Values estimated by a neural network for known or invented materials (not simulated directly)

Q: What does ML-DFT (r2SCAN) give for a (10-13) slab of hexagonal Ce3Mn2Ga2Si6 (P63/m)?
A: The work function is 3.80 eV.

Task: estimate the ML-DFT (r2SCAN) result for the (001) surface of Sr2LaCu3Pt15 (Pmmm).
Answer: work function 3.85 eV

Q: What does ML-DFT (r2SCAN) give for the (2-1-14) surface of Co5S6 (P-31c)?
A: The work function is 5.29 eV.

Q: What does ML-DFT (r2SCAN) give for a (102) slab of tetragonal NiIr2 (I4/mmm)?
A: The work function is 5.15 eV.